Q: What does ML-RPBE give for the (001) face of tetragonal Co4Ni15Ge (#123)?
A: The RPBE-calculated hydrogen adsorption energy ΔE_H* is -0.36 eV.

Task: estimate the ML model of the study of adsorption in HSE06+D4 (starting from r²SCAN's structures) result for the (112) face of orthorhombic La3Rh2Pt2Ge4 (#71).
Answer: ΔE_C* (HSE06+D4) 2.74 eV

Q: What does ML-RPBE give for the (101) face of tetragonal V4WMn3 (#123)?
A: The RPBE-calculated nitrogen adsorption energy ΔE_N* is -2.01 eV.

Q: What does ML-DFT-r2SCAN give for the (103) face of tetragonal AlNi2Zn2 (#139)?
A: The r²SCAN adsorption energy of F is -1.36 eV.

Task: estimate the ML-RPBE result for the (100) face of tetragonal Nb4TiN4 (#87).
Answer: ΔE_ads(OH) at the RPBE level -1.47 eV

Task: estimate the ML-BEEF-vdW, on RPBE's structures result for the (001) face of monoclinic Ti2CrIr10Pt3 (#12).
Answer: O adsorption energy (BEEF-vdW) 0.93 eV

Task: estimate the ML-BEEF-vdW, on RPBE's structures result for the (10-17) face of trigonal Sc3ZrC2Te2 (#156).
Answer: E_ads of CO (BEEF-vdW) -1.53 eV

Q: What does ML-DFT-r2SCAN give for the (110) face of orthorhombic Mn3RhP2 (#26)?
A: The r²SCAN adsorption energy of O is -0.69 eV.

Task: estimate the ML-RPBE result for the (001) face of orthorhombic CrRhTaO6 (#44).
Answer: RPBE-calculated hydrogen adsorption energy ΔE_H* -1.26 eV

Task: estimate the ML-RPBE result for the (001) face of tetragonal Y2Ru (#139).
Answer: RPBE-calculated carbon adsorption energy ΔE_C* 1.63 eV

Task: estimate the ML-RPBE result for the (013) face of orthorhombic LaTcN2 (#62).
Answer: RPBE-calculated oxygen adsorption energy ΔE_O* -1.32 eV

Q: What does ML-RPBE give for the (0001) face of hexagonal HfSc12 (#176)?
A: The RPBE-calculated nitrogen adsorption energy ΔE_N* is -3.15 eV.